Estimated by a model fitted to DFT

compound; symmetry; system; method; remark; result
beta-Si3N4; #176; vanadium in an interstitial position next to P replacing Si; estimated HSE06 hybrid DFT; shallow levels aren't counted; (2−/3−) thermodynamic transition level above the valence band edge 5.36 eV
InP; -; migration of the Hf interstitial, +1 charge state; surrogate HSE06 hybrid DFT; -; migration barrier 1.76 eV
hexagonal BN; -; Si replacing B next to C replacing N; surrogate HSE06 hybrid DFT; shallow levels aren't counted; (0/−) thermodynamic transition level below the conduction band edge 0.62 eV
2H-MoS2; P63/mmc; Cu on Mo's site next to interstitial vanadium (V, which isn't a vacancy); surrogate HSE06 hybrid DFT; shallow levels aren't counted; acceptor ionization energy (0/−) 0.72 eV
rhombohedral YOF; #166; migration of the Ti interstitial, +2 charge state; ML-predicted HSE06 hybrid DFT; -; migration barrier 1.77 eV
GaN; -; H in an interstitial position next to Hf replacing Ga; surrogate HSE06 hybrid DFT; -; E_bind ((Hf(Ga)–H(i))^0 from Hf(Ga)^+ + H(i)^-, energy released on pairing) 1.19 eV
alpha-Al2O3; #167; Y replacing Al next to Li replacing Al; ML-HSE06 hybrid DFT; -; E_bind ((Li(Al)–Y(Al))^2- from Li(Al)^2- + Y(Al)^0, energy released on pairing) 0.24 eV
wurtzite BeO; P63mc; Cl on O's site next to a vacancy of Be; estimated HSE06 hybrid DFT; -; E_bind ((Cl(O)–Vac(Be))^- from Cl(O)^+ + Vac(Be)^2-, energy released on pairing) 3.25 eV
3C-SiC; -; Te replacing Si next to Ag replacing Si; ML-predicted HSE06 hybrid DFT; -; E_bind ((Ag(Si)–Te(Si))^2+ from Ag(Si)^0 + Te(Si)^2+, energy released on pairing) 0.18 eV
ZnTe; F-43m; P migration by the interstitial mechanism, zinc-blende, charge -1; ML-r2SCAN meta-GGA; -; migration barrier 0.62 eV
Si; -; Mn in an interstitial position next to substitutional Pd; ML-HSE06 hybrid DFT; -; E_bind ((Pd(Si)–Mn(i))^2+ from Pd(Si)^0 + Mn(i)^2+, energy released on pairing) 0.93 eV
wurtzite AlN; P63mc; Nb on Al's site next to a vacancy of N; ML-HSE06 hybrid DFT; -; E_bind ((Nb(Al)–Vac(N))^- from Nb(Al)^0 + Vac(N)^-, energy released on pairing) 3.17 eV
sphalerite (ZnS); -; Fe in an interstitial position next to Ti replacing Zn; ML-estimated HSE06 hybrid DFT; -; E_bind ((Ti(Zn)–Fe(i))^2+ from Ti(Zn)^+ + Fe(i)^+, energy released on pairing) -0.12 eV
bixbyite In2O3; #206; H in an interstitial position next to Cu in an interstitial position; ML-HSE06 hybrid DFT; -; E_bind (Fermi level in the middle of the gap, energy released on pairing) -0.29 eV
zircon (ZrSiO4); -; Sn replacing Si next to P replacing O; estimated HSE06 hybrid DFT; shallow levels aren't counted; (+/−) thermodynamic transition level above the valence band edge 2.9 eV
monoclinic HfO2; P21/c; Re on Hf's site next to a vacancy of O; estimated HSE06 hybrid DFT; -; E_bind ((Re(Hf)–Vac(O))^2- from Re(Hf)^2- + Vac(O)^0, energy released on pairing) 1.51 eV
monoclinic Ga2O3; -; S replacing O next to Lu replacing Ga; estimated HSE06 hybrid DFT; -; E_bind ((Lu(Ga)–S(O))^5+ from Lu(Ga)^0 + S(O)^4+ + h⁺, energy released on pairing) 0.2 eV
α-quartz SiO2; P3221; Ag on Si's site next to Mg on Si's site; ML-predicted HSE06 hybrid DFT; shallow levels aren't counted; acceptor ionization energy (0/−) 1.87 eV
rhombohedral AlLaO3; -; Sr replacing La next to P replacing Al; ML-HSE06 hybrid DFT; -; E_bind (neutral pair from neutral constituents, energy released on pairing) 4.05 eV
2H-WSe2; -; Zr replacing W next to Zn replacing W; estimated HSE06 hybrid DFT; shallow levels aren't counted; (2−/3−) thermodynamic transition level above the valence band edge 1.23 eV
hexagonal La2O3; -; P replacing O next to As replacing La; ML-predicted HSE06 hybrid DFT; shallow levels aren't counted; (7+/5+) thermodynamic transition level above the valence band edge 1.71 eV
monoclinic ZrO2; P21/c; Cl on O's site next to In on Zr's site; ML-estimated HSE06 hybrid DFT; shallow levels aren't counted; (−/2−) thermodynamic transition level above the valence band edge 4.99 eV
GaP; -; vanadium in an interstitial position next to K in an interstitial position; ML-HSE06 hybrid DFT; -; E_bind (Fermi level at the conduction band minimum, energy released on pairing) 0.38 eV
bixbyite Sc2O3; -; Te replacing O next to Ga replacing Sc; ML-HSE06 hybrid DFT; -; E_bind ((Ga(Sc)–Te(O))^2- from Ga(Sc)^2- + Te(O)^0, energy released on pairing) 1.31 eV
GaAs; -; Ti replacing Ga next to Si replacing As; surrogate HSE06 hybrid DFT; -; E_bind ((Si(As)–Ti(Ga))^- from Si(As)^- + Ti(Ga)^0, energy released on pairing) 0.02 eV
cubic CaF2; #225; Ca vacancy defect next to Al replacing Ca; surrogate HSE06 hybrid DFT; shallow levels aren't counted; (+/0) thermodynamic transition level above the valence band edge 1.4 eV
ordered zinc-blende SiGe; #216; migration of the Sn interstitial, +1 charge state; estimated r2SCAN meta-GGA; -; migration barrier 1.37 eV